Predictions of a model fitted to DFT for materials that may not exist (not first-principles results):

According to ML-r2SCAN meta-GGA, V4Sb6PdPtRh8 (#2) has an elastic stiffness constant C66 of 65.3 GPa.

At the ML-r2SCAN meta-GGA level, Ta5Cr4Mn (#123) shows an elastic stiffness constant C66 of 69.9 GPa.